Estimates, from a fitted model

# ML-estimated melting point [K]; ML-estimated room-temperature thermal conductivity [W/(cm K)]; ML-estimated highest optical phonon frequency [meV]
bromine(I) fluoride (BrF) | 250, 0.0132, 60.2
Ag3C2O5 | 880, 0.0130, 194
Pd3Al2 | 1600, 0.337, 42.3
SrNdAuS3 | 1500, 0.0110, 35.7
CrSF | 1300, 0.071, 57.9
hexagonal KMg2 (P6/mmm, hexagonal) | 700, 0.286, 29.4
AuS2 | 880, 0.070, 52.3
YbSc | 1200, 0.141, 20.5
NdZn13 | 1100, 0.354, 30.6
Ga3Ru7 | 1700, 0.102, 33.3
TiNaNO | 1600, 0.056, 101
sulfur(II) chloride (SCl2) | 290, 0.0197, 61.9
scandium(III) iodide (ScI3) | 1000, 0.0124, 30.7
ErCd2 | 1400, 0.274, 18.5
RbTl13 | 550, 0.159, 13.0